{"formula": "La₂YSn₃Au₆", "sg": "Cmce, orthorhombic", "xc": "ML-r2SCAN", "R(550 nm) [%]": 57.5}
{"formula": "YMo₆Pt₄", "sg": "R3m, rhombohedral", "xc": "ML-r2SCAN", "R(550 nm) [%]": 60.7}
{"formula": "Ir5MgGa6", "sg": "Pmm2", "xc": "ML-r2SCAN", "R(550 nm) [%]": 47.9}
{"formula": "BaCu2SnTe3S2", "sg": "Pbam", "xc": "ML-r²SCAN+rVV10", "R(550 nm) [%]": 29.2}
{"formula": "Li₈Ce₇Al₁₀", "sg": "Cmmm, orthorhombic", "xc": "ML-r2SCAN", "R(550 nm) [%]": 56.2}
{"formula": "CoInSn2Te", "sg": "P4/mmm", "xc": "ML-r²SCAN+rVV10", "R(550 nm) [%]": 59.0}
{"formula": "Hf₂Ti₃VNi₃₀Mo₄", "sg": "Cm, monoclinic", "xc": "ML-r2SCAN", "R(550 nm) [%]": 63.8}
{"formula": "AsMg2GaSi", "sg": "I4mm", "xc": "ML-r2SCAN", "R(550 nm) [%]": 45.9}
{"formula": "CuSc₆S₅", "sg": "C2/m, monoclinic", "xc": "ML-r2SCAN", "R(550 nm) [%]": 51.4}
{"formula": "YGaSb", "sg": "Cmcm", "xc": "ML-r²SCAN+rVV10", "R(550 nm) [%]": 48.7}
{"formula": "TiMnAl₆", "sg": "P4/mmm, tetragonal", "xc": "ML-r2SCAN", "R(550 nm) [%]": 56.5}
{"formula": "La₆Ir₂SeS₃", "sg": "C2/m, monoclinic", "xc": "ML-r²SCAN+rVV10", "R(550 nm) [%]": 24.9}